Estimates for ideal, clean interfaces

ML-predicted r²SCAN+rVV10 gives orthorhombic rubidium trisulfide (100) on an orthorhombic yttrium fluoride (010) substrate an interface separation energy of 0.49 J/m2.